Q: What does ML-r2SCAN+rVV10 with HSE06 band edges give for the bcc Nb(111)/rhombohedral GaF3(0001) interface (remark: this method failed a lab check)?
A: The n-type Schottky barrier is 1.20 eV.